Machine-learning estimates for known or invented materials

Hf$_3$GeSi$_2$O$_{12}$ (space group C2/c) by ML-r2SCAN → high-frequency dielectric constant 4.02
Ti$_4$CuTe$_8$ (space group P3m1) by ML-r2SCAN → shear modulus 20.9 GPa